ML estimates for materials that may not exist (not first-principles results).

formula	space group	case	functional	result
Sc2GeO5	Pnma	-	ML-r²SCAN	lattice vibrational free energy at 200 K 64.9 meV/atom
Mg₅NbZr₄	P4/mmm, tetragonal	-	ML-r²SCAN	total DOS at the Fermi energy 0.584 per eV per atom
Fe₂O₃·5H₂O	C2, monoclinic	at 300 K	ML-r2SCAN+U	four-phonon percentage of the total scattering rate of heat-carrying phonons 13.4
Al₂PbS₄	Pccn, orthorhombic	-	ML-r²SCAN	cohesive energy of the solid 4.20 eV per atom